Every entry in this file is a machine-learned estimate of what the listed functional would return, not a calculated or measured result. Some random noise has been added.

The ML-predicted r²SCAN functional places the segregation energy (energy change on moving the dopant from inside the semiconductor to its most stable interface site) for an interface between Mo₃Ge and Si (100) containing one Pd atom in an interstitial position (remark: an idealized interface) at about -1.98 eV.
Modelling KCl (110) coated with Cr (110), with B at 2.7 atoms per nm² at the boundary (remark: this method failed a lab check: a work of adhesion's change between two substrates) with ML-predicted r²SCAN+rVV10, one finds that the work of separation (relaxed, with the impurity staying on whichever surface gives the lower energy) is about 0.7 J/m^2.
Method: ML-predicted HSE06; property: binding energy (neutral pair relative to its separate neutral parts, positive if bound); structure: B at a site normally held by Te immediately neighbouring a single vanadium adatom in single-layer MoTe₂; value: 1.6 eV.
The ML-predicted r²SCAN data give the segregation energy for a substitutional Sb atom at the junction of Pt₃Ga and Si (100) (remark: an idealized interface) as -0.77 eV.
Evaluating the minimum segregation energy (interface minus semiconductor interior, at the most favourable site) for the B_i defect at the interface of Si (110) with an overlayer of NbGe₂ (CrSi2 type) (remark: an idealized interface) with ML-predicted r²SCAN gives -3.6 eV.
Within the ML-predicted r²SCAN approximation, the segregation energy (final minus initial energy as the dopant leaves the semiconductor interior for the best interface site) for the ScNi₂Ga/Si (111) interface with Hf at an interstitial site (remark: an idealized interface) takes the value about -2.09 eV.
ML-predicted r²SCAN+rVV10 predicts the interfacial work of separation for the Sr (111)/N-terminated Ta₂N (1̄21̄1) interface after the addition of 10.8 F atoms per square nanometre (remark: this method has passed no lab check, and failed one on pairs that react) to be about 1.3 J/m^2.
With the ML-predicted HSE06 functional, the pair binding energy (neutral pair from neutral constituents, energy released on pairing) for a vacancy of Cu next to Sb on O's site in Cu2O (Pn-3m) works out to 1.27 eV.
System: the Mnᵢ–Bᵢ complex in InGaZnO₄ (P2/m, no. 10, ordered alloy structure); functional: ML-predicted HSE06; binding energy (positive if they attract) (between neutral defects): 0.3 eV.
Here the relaxed separation work (lower of the values for leaving the impurity on the film or on the substrate) for the CuPd (110)/RuO₂ (100) interface with an amount of H equivalent to 0.44 ML (remark: this method has passed no lab check, and failed one on pairs that react) is given by ML-predicted r²SCAN+rVV10 as 1.6 J/m^2.
Question: For RuAl (110) deposited over Cr at a coverage of 0.89 ML on RuB₂ (210) (remark: this method has passed no lab check, and failed one on pairs that react), what is the relaxed separation work (lower of the values for leaving the impurity on the film or on the substrate) in ML-predicted r²SCAN+rVV10? Answer: 4.5 J/m^2.
Turning to Pd (001) in contact with polar orthorhombic hafnia-type HfO₂ (210) across an interface containing O at 0.62 monolayer coverage (remark: not checked against measurements), the ML-predicted r²SCAN relaxed separation energy per unit area amounts to 0.9 J/m^2.
The value we adopt for the ML-predicted HSE06 binding energy for neutral defects (positive means attraction) of the v$_\text{O}$–Ti$_\text{Ge}$ complex in α-quartz germanium dioxide (No. 152) is -0.20 eV.
